- cubic Fe$_4$Ru$_3$Ge (space group Im-3m, cubic): ML-r²SCAN lead of parallel spins over the best other order 59 meV per magnetic atom